Estimates, from a fitted model

For each compound: ML-estimated polycrystalline shear modulus [GPa]; ML-estimated atomic volume [Å³]; ML-estimated thermal conductivity k [W/(m K)]; ML-estimated point of fusion [K]
H3Tl (No. 198): 9 14.80 2.6 370
Nb0.832Cd1.96In0.04: 51 19.63 20 1300
C2Ce2Si: 55 17.49 3.0 1900
Ca3InNaO15Si5: 49 12.52 2.4 1700
Nb1.94Ta0.06O5: 57 14.20 2.5 1800
Al0.56Sn0.24Co6.32W0.88: 90 11.74 13 1500
Co2SSb2V: 67 16.64 3.8 1300
Hf3Si0.33Ge0.67C2: 120 14.42 23 2800